Surrogate-model predictions

## TmTl(110)/Li3N(10-10) junction
ML-r²SCAN+rVV10 results
remark: this method failed a lab check: work of separation
work of separation: 1.35 J/m2

## Pd3Te2(021)/YB4(100) junction
ML-r²SCAN+rVV10 results
work of separation: 2.56 J/m2

## P63/mmc Ho(0001) on Imma BaAg2(011)
ML-r²SCAN+rVV10 results
work of separation: 1.62 J/m2

## Rh(111)/ScAlCO(01-12) junction
ML-r²SCAN+rVV10 results
remark: this method failed a lab check: work of separation
work of separation: 2.02 J/m2

## SiTe2(0001)/Ti4O5(101) junction
ML-r²SCAN+rVV10 results
work of separation: 2.76 J/m2

## Ti3AlC2(0001)/YB12(100) junction
ML-r²SCAN+rVV10 results
work of separation: 4.91 J/m2

## CaF2(111)/HgF2(111) junction
ML-r²SCAN+rVV10 results
work of separation: 1.18 J/m2

## Sn(100)/CsBr(110) junction
ML-r²SCAN+rVV10 results
remark: this method failed a lab check: work of separation
work of separation: 0.29 J/m2

## GaS(0001)/Pr2O2Te(101) junction
ML-r²SCAN+rVV10 results
work of separation: 0.33 J/m2

## NbRu(111)/SiTe2(10-10) junction
ML-r²SCAN+rVV10 results
work of separation: 3.04 J/m2

## TmMg(100)/Pt2Si3(10-10) junction
ML-r²SCAN+rVV10 results
work of separation: 3.3 J/m2

## Ibam Ba2ZnBi2(011) on Pnma MoO3(100)
ML-r²SCAN+rVV10 results
work of separation: 1.57 J/m2

## ScAl3(111)/TaGe2(0001) junction
ML-r²SCAN+rVV10 results
work of separation: 2.97 J/m2

## P6/mmm LaZn5(10-10) on P4/mmm MnIr(110)
ML-r²SCAN+rVV10 results
work of separation: 3.56 J/m2

## Cu(001) on ZnTiO3(0001) (ilmenite structure)
ML-r²SCAN+rVV10 results
remark: this method failed a lab check: a work of adhesion's change between two substrates
work of separation: 1.26 J/m2

## Cmcm V2B3(010) on P63/mmc Ti3Al(0001)
ML-r²SCAN+rVV10 results
work of separation: 4.79 J/m2